formula & theory & remark & result \\
\hline
Nb$_{3}$Au$_{2}$/GaAs(001) stack & ML-DFT (r2SCAN) & - & interfacial energy per unit area (γ$_{int}$) 0.56 J/m2 \\
melt-quenched amorphous SiO$_{x}$N$_{y}$ (N/(N+O) = 0.57) & ML-r2SCAN+rVV10 & a learned potential made the glass & elastic modulus (E) 181 GPa \\